Task: estimate the ML-r2SCAN meta-GGA result for Ca2NiSn2 [C2/m].
Answer: heat of formation -0.59 eV per atom

Q: What does ML-r2SCAN meta-GGA give for Sr2Cu4AsP3 [P-4m2]?
A: The modulus of rigidity (G) is 43.4 GPa.